A fitted model's guesses for possibly hypothetical materials (not calculations):

When a GaAs/AlAsSb (Sb content 31.25%) heterostructure (substrate: Ge(110)) is calculated with ML-HSE06 + SOC (remark: this method failed a lab check), the E_c(AlAs0.6875Sb0.3125) - E_c(GaAs) is -0.11 eV.
We ran ML-HSE06 + SOC on In0.9375Ga0.0625P/CdS0.6875Se0.3125 on GaAs(001) (remark: this method failed a lab check) and found that its E_c(CdS0.6875Se0.3125) - E_c(In0.9375Ga0.0625P) is -0.40 eV.
When an AlAsP (P content 81.25%)/InGaP (In content 62.5%) heterostructure (substrate: GaAs(001)) is calculated with ML-HSE06 + SOC (remark: this method failed a lab check), the E_c(In0.625Ga0.375P) - E_c(AlAs0.1875P0.8125) is 0.26 eV.
When AlAs0.5625Sb0.4375/In0.625Al0.25Ga0.125As0.8125P0.1875 on InP(001) is calculated with ML-HSE06 + SOC (remark: this method failed a lab check), the E_c(In0.625Al0.25Ga0.125As0.8125P0.1875) - E_c(AlAs0.5625Sb0.4375) is -0.58 eV.
We ran ML-HSE06 + SOC on an AlAsP (P content 12.5%)/In0.125Al0.125Ga0.75As heterostructure (substrate: GaAs(001)) (remark: this method failed a lab check) and found that its E_c(In0.125Al0.125Ga0.75As) - E_c(AlAs0.875P0.125) is -0.07 eV.
When an In0.9375Al0.0625As0.1875P0.8125/InGaP (In content 87.5%) heterostructure (substrate: AlAs0.625Sb0.375(001)) is calculated with ML-HSE06 + SOC (remark: this method failed a lab check), the E_c(In0.875Ga0.125P) - E_c(In0.9375Al0.0625As0.1875P0.8125) is 0.02 eV.
When a GaP/Al0.4375Ga0.5625As0.1875P0.8125 heterostructure (substrate: GaAs(001)) is calculated with ML-HSE06 + SOC (remark: this method failed a lab check), the E_c(Al0.4375Ga0.5625As0.1875P0.8125) - E_c(GaP) is -0.03 eV.
When an AlAsSb (Sb content 62.5%)/In0.0625Al0.6875Ga0.25As0.5625Sb0.4375 heterostructure (substrate: InP(001)) is calculated with ML-HSE06 + SOC (remark: this method failed a lab check), the E_c(In0.0625Al0.6875Ga0.25As0.5625Sb0.4375) - E_c(AlAs0.375Sb0.625) is 0.10 eV.
We ran ML-HSE06 + SOC on a Cd0.25Mg0.75S0.9375Se0.0625/AlAs heterostructure (substrate: GaAs(001)) (remark: this method failed a lab check) and found that its E_c(AlAs) - E_c(Cd0.25Mg0.75S0.9375Se0.0625) is 0.16 eV.
We ran ML-HSE06 + SOC on an InGaSb (In content 18.75%)/AlGaSb (Al content 62.5%) heterostructure (substrate: In0.375Ga0.625Sb(001)) (remark: this method failed a lab check) and found that its E_c(Al0.625Ga0.375Sb) - E_c(In0.1875Ga0.8125Sb) is 0.61 eV.
We ran ML-HSE06 + SOC on a GaAsSb (Sb content 50%)/InAsP (P content 81.25%) heterostructure (substrate: Hg0.3125Mg0.6875S(001)) (remark: this method failed a lab check) and found that its E_c(InAs0.1875P0.8125) - E_c(GaAs0.5Sb0.5) is -0.40 eV.
We ran ML-HSE06 + SOC on a CdMgS (Cd content 18.75%)/InAlSb (In content 6.25%) heterostructure (substrate: In0.375Al0.625Sb(110)) (remark: this method failed a lab check) and found that its E_c(In0.0625Al0.9375Sb) - E_c(Cd0.1875Mg0.8125S) is 0.85 eV.
When a HgZnSe (Hg content 50%)/In0.625Al0.375As0.875Sb0.125 heterostructure (substrate: GaSb(110)) is calculated with ML-HSE06 + SOC (remark: this method failed a lab check), the E_c(In0.625Al0.375As0.875Sb0.125) - E_c(Hg0.5Zn0.5Se) is 0.53 eV.
When an InGaP (In content 56.25%)/InAs heterostructure (substrate: InAs0.875Sb0.125(001)) is calculated with ML-HSE06 + SOC (remark: this method failed a lab check), the E_c(InAs) - E_c(In0.5625Ga0.4375P) is -0.44 eV.
When In0.625Al0.375As0.5625Sb0.4375/In0.8125Al0.1875As0.875P0.125 on In0.625Al0.375As(001) is calculated with ML-HSE06 + SOC (remark: this method failed a lab check), the E_c(In0.8125Al0.1875As0.875P0.125) - E_c(In0.625Al0.375As0.5625Sb0.4375) is -0.43 eV.
When an In0.25Ga0.75As0.4375P0.5625/AlAsP (P content 50%) heterostructure (substrate: GaAs(001)) is calculated with ML-HSE06 + SOC (remark: this method failed a lab check), the E_c(AlAs0.5P0.5) - E_c(In0.25Ga0.75As0.4375P0.5625) is -0.20 eV.
When GaAs0.875Sb0.125/AlAs0.625Sb0.375 on GaSb(001) is calculated with ML-HSE06 + SOC (remark: this method failed a lab check), the E_c(AlAs0.625Sb0.375) - E_c(GaAs0.875Sb0.125) is 0.78 eV.
We ran ML-HSE06 + SOC on Zn0.375Mg0.625S0.5Te0.5/In0.6875Ga0.3125P0.875Sb0.125 on InP(001) (remark: this method failed a lab check) and found that its E_c(In0.6875Ga0.3125P0.875Sb0.125) - E_c(Zn0.375Mg0.625S0.5Te0.5) is -0.84 eV.
When an In0.375Al0.625As0.1875Sb0.8125/InAs heterostructure (substrate: ZnS0.3125Te0.6875(110)) is calculated with ML-HSE06 + SOC (remark: this method failed a lab check), the E_c(InAs) - E_c(In0.375Al0.625As0.1875Sb0.8125) is -0.87 eV.
When an InAs/InAsSb (Sb content 50%) heterostructure (substrate: In0.75Al0.25As(001)) is calculated with ML-HSE06 + SOC (remark: this method failed a lab check), the E_c(InAs0.5Sb0.5) - E_c(InAs) is 0.31 eV.
We ran ML-HSE06 + SOC on an AlGaAs (Al content 6.25%)/GaAsP (P content 68.75%) heterostructure (substrate: GaAs(110)) (remark: this method failed a lab check) and found that its E_c(GaAs0.3125P0.6875) - E_c(Al0.0625Ga0.9375As) is 0.15 eV.
When a CdSSe (Se content 50%)/InAlAs (In content 50%) heterostructure (substrate: GaSb(001)) is calculated with ML-HSE06 + SOC (remark: this method failed a lab check), the E_c(In0.5Al0.5As) - E_c(CdS0.5Se0.5) is 0.35 eV.
When an In0.125Ga0.875As0.9375P0.0625/ZnCdSe (Zn content 56.25%) heterostructure (substrate: InP(001)) is calculated with ML-HSE06 + SOC (remark: this method failed a lab check), the E_c(Zn0.5625Cd0.4375Se) - E_c(In0.125Ga0.875As0.9375P0.0625) is 0.13 eV.
We ran ML-HSE06 + SOC on In0.9375Al0.0625As0.875Sb0.125/In0.125Al0.5625Ga0.3125P on GaSb(001) (remark: this method failed a lab check) and found that its E_c(In0.125Al0.5625Ga0.3125P) - E_c(In0.9375Al0.0625As0.875Sb0.125) is 0.48 eV.
When an AlGaAs (Al content 68.75%)/Al0.625Ga0.375As0.4375Sb0.5625 heterostructure (substrate: GaAs(001)) is calculated with ML-HSE06 + SOC (remark: this method failed a lab check), the E_c(Al0.625Ga0.375As0.4375Sb0.5625) - E_c(Al0.6875Ga0.3125As) is -0.08 eV.
When an InGaP (In content 43.75%)/Al0.875Ga0.125As0.875Sb0.125 heterostructure (substrate: AlP(001)) is calculated with ML-HSE06 + SOC (remark: this method failed a lab check), the E_c(Al0.875Ga0.125As0.875Sb0.125) - E_c(In0.4375Ga0.5625P) is -0.38 eV.
When an In0.3125Ga0.6875As0.9375P0.0625/AlAsSb (Sb content 37.5%) heterostructure (substrate: GaAs(110)) is calculated with ML-HSE06 + SOC (remark: this method failed a lab check), the E_c(AlAs0.625Sb0.375) - E_c(In0.3125Ga0.6875As0.9375P0.0625) is 0.11 eV.
We ran ML-HSE06 + SOC on an AlAsP (P content 25%)/InGaAs (In content 6.25%) heterostructure (substrate: In0.125Ga0.875P(001)) (remark: this method failed a lab check) and found that its E_c(In0.0625Ga0.9375As) - E_c(AlAs0.75P0.25) is 0.28 eV.
We ran ML-HSE06 + SOC on AlAs0.875Sb0.125/In0.6875Ga0.3125As0.3125P0.6875 on InP(110) (remark: this method failed a lab check) and found that its E_c(In0.6875Ga0.3125As0.3125P0.6875) - E_c(AlAs0.875Sb0.125) is -0.61 eV.
When an Al0.0625Ga0.9375As0.4375Sb0.5625/In0.25Al0.75As0.5625Sb0.4375 heterostructure (substrate: GaSb(001)) is calculated with ML-HSE06 + SOC (remark: this method failed a lab check), the E_c(In0.25Al0.75As0.5625Sb0.4375) - E_c(Al0.0625Ga0.9375As0.4375Sb0.5625) is 0.56 eV.
We ran ML-HSE06 + SOC on a GaSb/AlGaSb (Al content 12.5%) heterostructure (substrate: InP(001)) (remark: this method failed a lab check) and found that its E_c(Al0.125Ga0.875Sb) - E_c(GaSb) is 0.00 eV.
When a GaAsSb (Sb content 50%)/AlAsSb (Sb content 56.25%) heterostructure (substrate: In0.9375Ga0.0625P(001)) is calculated with ML-HSE06 + SOC (remark: this method failed a lab check), the E_c(AlAs0.4375Sb0.5625) - E_c(GaAs0.5Sb0.5) is 0.31 eV.